Rough figures, taken from calculations and perturbed at random

## zinc-blende CdTe, single Te vacancy with In substituting for Cd as its nearest neighbour
approximate HSE06 results
E_C − ε(+3/+1): 1.05 eV

## wurtzite GaN, S at a N site paired with S in place of one N atom
approximate HSE06 results
binding energy with the Fermi level at the conduction band's bottom: -0.46 eV

## zinc-blende BAs, Si on As's site next to interstitial H
approximate HSE06 results
pair binding energy at total charge 0: 1.72 eV

## wurtzite ZnO (P63mc), Ag on Zn's site next to Li on Zn's site
approximate HSE06 results
remark: a level of Li_Zn(0) may be missing; Li_Zn probably holds its hole too weakly here
binding energy for all-neutral constituents: 0.89 eV

## HfZrO4 (Pc), La on Zr's site, an ordered alloy
approximate HSE06 results
ε(0/-1) referenced to the valence band edge: 0.73 eV

## bixbyite In2O3, C_O-Zr_In pair
approximate HSE06 results
remark: C_O–Zr_In(+2) has rearranged away from the named sites
thermodynamic +2/0 level above the valence band: 2.56 eV

## wurtzite AlN (P63mc), Hf on Al's site next to Zn on Al's site
approximate HSE06 results
energy released by the reaction Hf_Al(0) + Zn_Al(-1) → Hf_Al–Zn_Al(-1): 0.22 eV

## α-Al2O3, first-neighbour pair formed by a single C atom replacing Al and one La atom in place of a host Al atom
approximate HSE06 results
remark: C_Al–La_Al(-5) can rearrange into a lower defect; C_Al–La_Al(-5) has rearranged away from the named sites; the host may rearrange around C_Al–La_Al(-5); C_Al–La_Al(-5) may not be converged; the host may rearrange around C_Al(-3)
binding energy of the -5 complex: 3.83 eV

## h-BN (P63/mmc), N substituting for B paired with a B vacancy
approximate HSE06 results
ε(+1/0) above the valence band maximum: 1.59 eV

## monoclinic HfO2 (P21/c), Ta atom occupying a Hf site next to an Y_Hf substitution
approximate HSE06 results
binding energy at E_F = the conduction band's bottom: -0.36 eV

## rutile SnO2, F on O's site next to In on Sn's site
approximate HSE06 results
binding energy (positive if they attract) (F_O(+1) + In_Sn(0) → F_O–In_Sn(+1)): 0.51 eV

## SiGe, ordered as zinc blende (the real alloy is random), vacancy on the silicon site next to an oxygen interstitial
approximate HSE06 results
remark: v_Si–O_i(0) can rearrange into a lower defect; at or just beyond a band edge in HSE06
transition level above valence band (+1/0): 0.06 eV

## Cu2O (Pn-3m), -1 state of diffusing Br interstitials, cuprite
approximate r2SCAN results
remark: The lowest form's or the saddle's largest moves, in the smaller cell and then in HSE06, add up to over 0.8 Å, so HSE06's value is less sure
migration barrier (in all three dimensions): 0.35 eV

## bixbyite Sc2O3, first-neighbour pair formed by the Mg-on-Sc substitution and the H_i defect
approximate HSE06 results
ε(+1/0) referenced to the valence band edge: 0.23 eV

## 4H-SiC, Al on the Si sublattice immediately neighbouring B on the C sublattice
approximate HSE06 results
location of ε(-1/-2) above the valence band edge: 1.73 eV

## β-Ga2O3, S on O's site next to interstitial H
approximate HSE06 results
complex binding energy with E_F at mid-gap: -0.02 eV

## InGaAs2 (P-4m2), H migration by the interstitial mechanism, ordered zinc-blende, charge +1
approximate HSE06 results
migration barrier (along [0 1 0]): 1.08 eV

## diamond-cubic Ge, S_Ge-V_Ge pair
approximate HSE06 results
charge-neutral pair binding energy: 2.39 eV

## hexagonal La2O3, complex of Al on the La site and F on the O site
approximate HSE06 results
fixed-charge binding energy for Al_La(-1) + F_O(+1) → Al_La–F_O(0): -0.05 eV

## InGaZnO4 (P2/m), 1NN complex of Al occupying one Zn site with N occupying one O site, an ordered alloy
approximate HSE06 results
+1/0 level relative to the VBM: 1.44 eV

## monoclinic ZrO2, Cl on O's site next to interstitial F
approximate HSE06 results
ε(0/-1) − E_V: 4.67 eV

## diamond cubic Si (Fd-3m), Bi substituting for Si adjacent to one C atom in place of a host Si atom
approximate HSE06 results
binding energy evaluated at mid-gap: -0.02 eV

## rutile GeO2, substitutional N on the O site directly beside the O vacancy
approximate HSE06 results
position of the +2/+1 level above the VBM: 1.19 eV

## C-type Y2O3, first-neighbour pair formed by F on the O sublattice and a single O vacancy
approximate HSE06 results
binding energy of the complex formed via F_O(+1) + v_O(+2) → F_O–v_O(+3): -0.37 eV

## zinc-blende InP, Y substituting In and migrating via a In vacancy with charge -3
approximate r2SCAN results
migration barrier (in all three dimensions): 1.42 eV

## zinc-blende GaAs, Zn_Ga-V_Ga complex
approximate HSE06 results
remark: the host may rearrange around Zn_Ga–v_Ga(-1); Zn_Ga–v_Ga can rearrange into a lower defect
E_C − ε(-1/-2): 1.2 eV

## cubic ZnTe, substitutional N on the Te site and an empty Zn lattice site side by side
approximate HSE06 results
remark: N_Te–v_Zn(+1) can rearrange into a lower defect; the host may rearrange around N_Te–v_Zn(+1); N_Te–v_Zn can rearrange into a lower defect
energy gain upon N_Te(-1) + v_Zn(0) + 2 h⁺ → N_Te–v_Zn(+1): 0.41 eV

## tetragonal SrTiO3, H_i interstitial beside the O vacancy
approximate HSE06 results
remark: sensitive to the host's soft mode; the perfect host can distort, which the reference lacks
binding energy of the complex formed via v_O(+2) + H_i(+1) → v_O–H_i(+3): -0.68 eV

## ZrSiO4 (I41/amd), nearest-neighbor pair of a hydrogen atom at an interstitial site and yttrium substituting for zirconium
approximate HSE06 results
ε(0/-2) above the valence band maximum: 5.09 eV

## YOF (R-3m), Ru atom at an interstitial site carrying total charge +2, rhombohedral
approximate r2SCAN results
remark: r2SCAN's barrier changed by +0.42 eV from the smaller supercell to the larger, so it may not be converged in the cell's size; In r2SCAN the search met a form with two or more host atoms on other elements' sites, 3.0 eV under the path's top; If the spin changes on the way, to 2 unpaired electrons, the barrier in r2SCAN could be as low as 4.18 eV; If the spin changes on the way, to 2 unpaired electrons, the barrier in HSE06 could be as low as 4.18 eV
long-range migration barrier (within the (0 0 1) plane): 4.76 eV

## GaSb, substitutional B on the Ga sublattice diffusing with a Ga vacancy carrying total charge -3, zinc-blende
approximate r2SCAN results
hopping barrier for long-range diffusion (in all three dimensions): 1.97 eV

## alpha-SnO (P4/nmm), Ga on Sn's site next to a vacancy of O
approximate HSE06 results
fixed-charge binding energy for Ga_Sn(-1) + v_O(+2) → Ga_Sn–v_O(+1): 0.85 eV